# Estimates from a network trained on simulations (not calculations)

monoclinic Fe3 La6 Pt23 Rh1 W3 (space group Cm, no. 8) by ML-DFT (r2SCAN) -> elastic modulus c44 61.1 GPa
triclinic La2 O13 Te5 (space group P-1, no. 2) by ML-r2SCAN+rVV10 -> elastic modulus c44 27.5 GPa
Co2Mn(SO4)2 (space group P21/c) by ML-r2SCAN+U -> elastic modulus c44 39.5 GPa
trigonal Nb2 Si1 Zn1 (space group P31m, no. 157) by ML-DFT (r2SCAN) -> elastic modulus c44 92.5 GPa
tetragonal Cu1 In1 S8 V4 (space group I-4m2, no. 119) by ML-r2SCAN+U and HSE06 -> elastic modulus c44 45.4 GPa
hexagonal In5 Pt1 Y3 (space group P-62m, no. 189) by ML-DFT (r2SCAN) -> elastic modulus c44 65.4 GPa
tetragonal Co1 Mg4 Y5 (space group P4/mmm, no. 123) by ML-DFT (r2SCAN) -> elastic modulus c44 42.0 GPa
monoclinic Co1 O6 Sr3 Ti1 (space group C2/c, no. 15) by ML-r2SCAN+U -> elastic modulus c44 58.4 GPa